Machine-learning estimates, not calculations

ML-r2SCAN+rVV10 run on NbRh3(110)/ZnSb(100) (remark: this method failed a lab check: work of separation) finished: work of separation per unit area = 3 J m-2
ML-r2SCAN+rVV10 run on ZrSi2(001)/Hf2N2S(01-11) (remark: this method failed a lab check: work of separation) finished: work of separation per unit area = 1.97 J m-2
ML-r2SCAN+rVV10 run on K(110)/PdGe(101) finished: work of separation per unit area = 1.21 J m-2
ML-r2SCAN+rVV10 run on WC(10-11)/Au(100) finished: work of separation per unit area = 3.42 J m-2
ML-r2SCAN+rVV10 run on Al(001) on top of ZrO2(101) (tetragonal zirconia structure) (remark: this method failed a lab check: a work of adhesion's change between two substrates) finished: interface separation energy = 0.87 J m-2
ML-r2SCAN+rVV10 run on R-3c LaCuO3(10-14) on Fm-3m Co2MnGa(110) finished: work of separation per unit area = 3.26 J m-2
ML-r2SCAN+rVV10 run on P6422 TaSi2(10-10) on R-3 TiNb3O6(10-11) (remark: this method failed a lab check: work of separation) finished: work of separation per unit area = 1.78 J m-2
ML-r2SCAN+rVV10 run on MgS(100)/SrMnO3(100) finished: work of separation per unit area = 1.88 J m-2
ML-r2SCAN+rVV10 run on Sc(0001) on NiSi(011) (MnP structure) (remark: this method has passed no lab check, and failed one on pairs that react) finished: interface separation energy = 4.03 J m-2
ML-r2SCAN+rVV10 run on NiAl(110)/Co2MnSi(110) finished: work of separation per unit area = 4.29 J m-2
ML-r2SCAN+rVV10 run on Ti5Se4(110)/Co2MnSi(111) finished: work of separation per unit area = 2.33 J m-2
ML-r2SCAN+rVV10 run on TbTe(100)/Li2Se(110) (remark: this method failed a lab check: work of separation) finished: work of separation per unit area = 0.34 J m-2
ML-r2SCAN+rVV10 run on P-421m BaS3(001) on Pn-3m Ag2O(100) finished: work of separation per unit area = 1.01 J m-2
ML-r2SCAN+rVV10 run on Im-3m Nb(110) on R-3m PtTe(0001) finished: work of separation per unit area = 2.3 J m-2
ML-r2SCAN+rVV10 run on Pt2Si(112)/ScAlN2(010) [wurtzite (10-10)] (remark: this method failed a lab check: work of separation) finished: work of separation per unit area = 2.4 J m-2
ML-r2SCAN+rVV10 run on As(0001)/HgI2(001) (remark: this method failed a lab check: work of separation) finished: work of separation per unit area = 0.23 J m-2
ML-r2SCAN+rVV10 run on TiTc(100)/Si(100) (remark: this method failed a lab check: work of separation) finished: work of separation per unit area = 5.2 J m-2
ML-r2SCAN+rVV10 run on TiRu(100)/BaAg5(0001) finished: work of separation per unit area = 2.68 J m-2
ML-r2SCAN+rVV10 run on MoC(10-10)/HfN(100) finished: work of separation per unit area = 3.74 J m-2
ML-r2SCAN+rVV10 run on Nb5Se4(110)/Nb3Si2(100) finished: work of separation per unit area = 2.8 J m-2
ML-r2SCAN+rVV10 run on I41/amd YSi2(001) on I-4 Zr3Te(110) finished: work of separation per unit area = 3.71 J m-2
ML-r2SCAN+rVV10 run on Ta(110)/PaIr3(100) finished: work of separation per unit area = 5.85 J m-2
ML-r2SCAN+rVV10 run on AlF3(10-11)/TeO2(101) finished: work of separation per unit area = 0.34 J m-2
ML-r2SCAN+rVV10 run on F-43m NiMnSb(100) on P4/mcc TaTe4(100) finished: work of separation per unit area = 1.47 J m-2